Approximate values: calculated results with some random noise added.

With approximate r2SCAN, the ΔE_seg (Si0.5Ge0.5 bulk → interface) for C substituting for Ge or Si at the Si0.5Ge0.5/Si(111) heterointerface (0.65×10¹⁴ atoms/cm²) (remark: the alloy is an ordered stand-in) is about -0.09 eV.
Evaluating the segregation energy ΔE_seg vs. bulk for a-Ti0.50(Si,Ge)0.50/Si0.5Ge0.5 contact sample 15 with P incorporated on Ge site 4 (layer 1, neighbouring atoms: 1 Ti, 1 Ge, 2 Si) with approximate r²SCAN (VASP, relaxed) gives about -0.8 eV.
For the ΔE_seg (In0.5Al0.5P bulk → interface) of the In0.5Al0.5P/In0.5Ga0.5P(001) heterojunction with an interfacial F interstitial (0.78×10¹⁴ atoms/cm²), approximate r2SCAN yields about -0.06 eV.
Within approximate HSE06, the binding energy Eb (neutral pair from neutral constituents, energy released on pairing) for C on N's site next to Ge on Ga's site in wurtzite GaN (P63mc) comes to about 3.35 eV.
For the binding energy Eb (neutral pair from neutral constituents, energy released on pairing) for Al_Si–B_Si in sinoite (disilicon dinitride oxide), the approximate HSE06 value is about 0.43 eV.
In the approximate r2SCAN description of Li as an interstitial at the interface of Ge on Si(111) (1.95×10¹⁴ per cm²), the interface segregation energy E_seg with respect to bulk Ge is about -0.05 eV.
Approximate r2SCAN upper limit on E_mig for 3D diffusion for C migration by the vacancy mechanism in AlN (P63mc, wurtzite, on N's site, paired with a vacancy of N, charge 0): 5.12 eV.
In the approximate r²SCAN+rVV10 with HSE06 band edges description of trigonal Si3N4(10-10) with a hexagonal GaN(11-20) overlayer, the valence band offset (GaN relative to Si3N4) is about -0.24 eV.
